Formula; Space group; System; Functional; Remark; Result
LaSi3N5; P2_12_12; -; ML-r2SCAN; without LO-TO splitting; top optical phonon 1130 cm⁻¹
AlSbO3(310) surface; P2_12_12_1; -; ML-r2SCAN; -; surface energy 0.85 J/m²
a-Fe0.8Si0.07B0.13; -; -; ML-r2SCAN; a learned potential made the glass; formation energy 0.01 eV/atom
BaCa2ZnO4; Pbcn; -; ML-r2SCAN; -; shear modulus 54 GPa
CsBaAs; Pnma; O on As's site; ML-r2SCAN with HSE06 band edges; further charges may be stable; transition level above valence band (0/-1) 1.63 eV
La4Pt6O19; I23; -; ML-r2SCAN; -; bulk modulus 138 GPa
RbCu2Br3(010) surface; Cmcm; -; ML-r2SCAN+rVV10; -; ionization potential 4.65 eV
NiCoCrNbO6; Pna2_1; -; ML-r2SCAN; -; mean lattice thermal conductivity with one isotope of each element at 300 K by the Boltzmann equation in r2SCAN 6.3 W/(m K)
melt-quenched amorphous Ga14S18Se51Si17; -; -; ML-r2SCAN+D3; a learned potential made the glass; predicted gap without tail states 1.97 eV
face-centered cubic gold(111) surface; -; -; ML-r2SCAN; -; adsorption energy of H by r2SCAN 0.17 eV
sodalite-type tetracalcium trialuminate; -; F_O defect; ML-r2SCAN with HSE06 band edges; further charges may be stable; transition level above valence band (+1/0) 5.23 eV
lanthanum oxyorthosilicate; C2/c; N_O defect; ML-r2SCAN with HSE06 band edges; further charges may be stable; transition level above valence band (0/-1) 2.27 eV
SiO2 covered by W3Co; -; -; ML-r2SCAN; "a learned potential made the glass; this method failed a lab check"; effective work function 4.22 eV
face-centered cubic palladium; -; dilute solid solution of magnesium; ML-r2SCAN; -; heat of solution from its element -2.21 eV
MgZn7O8; Cm; H_i defect; ML-r2SCAN with HSE06 band edges; further charges may be stable; transition level above valence band (+1/0) 2.80 eV
Pm-3m MgPd(110) on P-3m1 CaMg2N2(10-11), fit 4; -; -; ML-r2SCAN+rVV10; this method failed a lab check; work of separation 1.06 J/m²